| crystal | symmetry | method | result |
|---|---|---|---|
| rhombohedral Li2CsSb | R-3m | ML-HSE06 | electronic dielectric constant 5.77 |
| orthorhombic NiAgF5·2H2O | Imma | ML-HSE06 | electronic dielectric constant 2.41 |
| triclinic NbNa7Cs3IO11 | P1 | ML-HSE06 | electronic dielectric constant 2.81 |
| Sr3Mg2Si4O17 | F222 | ML-HSE06, on the structure from r²SCAN | high-frequency dielectric constant (HSE06) 2.55 |
| orthorhombic CdLi2SiO4 | Pmn2_1 | ML-r2SCAN | electronic dielectric constant 3.05 |
| trigonal CaGeSeO6 | P312 | ML-HSE06 | electronic dielectric constant 3.28 |
| rhombohedral ZnCd4Se5 | R3m | ML-HSE06 | electronic dielectric constant 6.05 |
| triclinic V2SrNa2O7 | P-1 | ML-r2SCAN | electronic dielectric constant 3.05 |
| orthorhombic BiK20As3S16F8 | Amm2 | ML-r2SCAN | r2SCAN electronic dielectric constant 2.97 |
| orthorhombic Au3TlO6 | Imma | ML-HSE06 | electronic dielectric constant 5.90 |
| tetragonal SrBaRbI5 | I4/mcm | ML-r²SCANh | electronic dielectric constant 3.42 |
| cubic BiK3S3 | P2_13 | ML-r²SCAN and r²SCAN+rVV10 | electronic dielectric constant 3.92 |
| cubic magnesium bromide | Fd-3m | ML-PBE0 | electronic dielectric constant 3.12 |
| monoclinic Hg4NiZnSr4O13 | P2 | ML-HSE06, on the structure from r²SCAN+U | electronic dielectric constant 4.73 |
| monoclinic Ni5SiO7 | C2/m | ML-HSE06 | electronic dielectric constant 4.31 |
| orthorhombic AgSc3H2Cl12 | Fddd | ML-r2SCAN | electronic dielectric constant 3.15 |